Compound, Space group, Theory, Result
tetragonal LiInCuSb3 (112), #140, ML-DFT-r2SCAN, ΔE_HCOO* (r2SCAN) -1.68 eV
tetragonal CaLaY2 (201), #99, ML-DFT-r2SCAN, surface energy per unit area 0.79 J/m²